Estimates for ideal, clean interfaces

| compound | functional | remark | W_sep [J/m²] |
|---|---|---|---|
| orthorhombic ThSe2(100) with a cubic LiGa(100) overlayer | ML-predicted r2SCAN+rVV10 | this method failed a lab check: work of separation | 0.85 |
| Na2O(111)/Au(001) interface | ML-predicted r2SCAN+rVV10 | this method failed a lab check: a work of adhesion's change between two substrates | 0.74 |
| Pm-3m BaZrO3(110) on Cmcm Gd3NbO7(100) | ML-predicted r2SCAN+rVV10 | - | 1.95 |
| cubic YH2(111) with a tetragonal Pt3Ge(101) overlayer | ML-predicted r2SCAN+rVV10 | - | 2.83 |
| P-3m1 Co2AlSi2(0001) on P63/mmc MoS2(0001) | ML-predicted r2SCAN+rVV10 | this method failed a lab check: work of separation | 0.37 |
| MgTiO3(10−14)/La(001) interface | ML-predicted r2SCAN+rVV10 | this method failed a lab check: a work of adhesion's change between two substrates | 1.22 |
| Fm-3m SrO(100) on Fm-3m K2S(111) | ML-predicted r2SCAN+rVV10 | - | 0.28 |
| hexagonal WS2(0001) with a cubic GaN(111)A overlayer | ML-predicted r2SCAN+rVV10 | - | 0.59 |
| Fm-3m YH2(110) on P4/nmm PaAs2(001) | ML-predicted r2SCAN+rVV10 | - | 1.39 |
| rhombohedral GeTe(11-20) with a cubic Mo(110) overlayer | ML-predicted r2SCAN+rVV10 | this method failed a lab check: work of separation | 2.62 |
| cubic TbAs(100) with a rhombohedral Ti5Al2C3(0001) overlayer | ML-predicted r2SCAN+rVV10 | - | 2.54 |
| orthorhombic GeSe(100) with a trigonal Ta2N(10-10) overlayer | ML-predicted r2SCAN+rVV10 | this method failed a lab check: work of separation | 2.32 |
| trigonal BaMg2P2(0001) with a rhombohedral MgAl2Se4(0001) overlayer | ML-predicted r2SCAN+rVV10 | - | 0.31 |
| tetragonal AlInAs2(001) [zincblende (100)] with a tetragonal NbPd3(001) overlayer | ML-predicted r2SCAN+rVV10 | this method failed a lab check: work of separation | 2.27 |
| hexagonal Ru7B3(10-10) with a cubic ErMg(100) overlayer | ML-predicted r2SCAN+rVV10 | - | 4.46 |
| tetragonal Cu2S(100) with a cubic LaMg(110) overlayer | ML-predicted r2SCAN+rVV10 | this method failed a lab check: work of separation | 2.67 |